Properties predicted by machine learning for real and hypothetical materials (not simulated directly):

- Sr₄Ti₅Hf₄O₂₂ (P3): ML-DFT (r2SCAN) Young's modulus 188 GPa
- fcc rhodium(100)/cubic LaMg₂(110), lattice match 2: ML-r²SCAN+rVV10 shortest distance across 2.53 Å
- MgZnScAlSe5 (R3m): ML-hybrid DFT (HSE06) estimated band gap with spin-orbit coupling 1.59 eV
- SnIrPd₂ (I4/mmm): ML-DFT (r2SCAN) resistivity times mean free path along worst axis 15.0 ×10⁻¹⁶ Ω m²
- NiIr₂S₄ (Cm): ML-DFT (r2SCAN) reflectance (633 nm) 41.2 %
- Nb₂V₃P₂ (C2/m): ML-DFT (r2SCAN) interband ε2 (1.25 eV) 35.8
- VNi₉Ga₂ (P4/mmm): ML-DFT (r2SCAN) resistivity times mean free path along best axis 20.7 ×10⁻¹⁶ Ω m²
- Na₂SrBr₄ (Pbam): ML-DD-r²SCANH with spin-orbit coupling excess of the least direct gap over the band gap by DD-r2SCANH 0.004 eV
- CsLiZrSeS₂ (Cmcm): ML-r²SCAN+rVV10 shifted to the HSE06 gap refractive index at long wavelengths 2.45
- RhZn₂Ga (P6₃/mmc): ML-DFT (r2SCAN) permittivity at 633 nm (ε2) 10.3
- Ti₂Ge₃Co (R-3m): ML-DFT (r2SCAN) elastic constant (C11) 243 GPa
- Mn₂V₃Si₆Se₄S₈ (Ima2): ML-DFT (r2SCAN) cohesive energy 4.38 eV/atom
- HfZr₄Ti₄Pd₅ (P4/mmm): ML-DFT (r2SCAN) Young's modulus 132 GPa
- Sr16Ca3YGe20 (Pmma): ML-DFT (r2SCAN) interband ε2 (0.75 eV) 12.0
- K2LiTaTlO3F3 (R3c): ML-r²SCAN+rVV10 elastic constant (C33) 66 GPa
- SrPtTeO₆ (P312): ML-DFT (r2SCAN) largest longitudinal g 28 mV m/N
- La₆CuSe₅ (C2/m): ML-r²SCAN+rVV10 spin polarisation at Fermi level -11 %
- KNdSnS₄ (P2₁): ML-r²SCAN+rVV10 and r²SCAN largest longitudinal d 8.4 pC/N
- CaPt4Mg6 (P-6m2): ML-DFT (r2SCAN) cohesive energy 4.00 eV/atom
- C₂H₅LiO₂ (C222₁): ML-r²SCAN+rVV10 distance to the next conduction band 0.11 eV
- Ti₃Cd₂Fe₂Sb₃S₂ (C2/m): ML-DFT (r2SCAN) states at the Fermi level 0.349 per eV per atom
- ScAuGaZr (Pmmm): ML-DFT (r2SCAN) least unscreened plasma energy over polarisations 3.97 eV
- loellingite iron diarsenide (010)/rhombohedral molybdenum disulfide (0001) stack: ML-r²SCAN+rVV10 with HSE06 band edges conduction offset (film less substrate) -0.42 eV
- Ni2SnO4 (Cmmm): ML-r²SCAN+U and HSE06 refractive index 2.03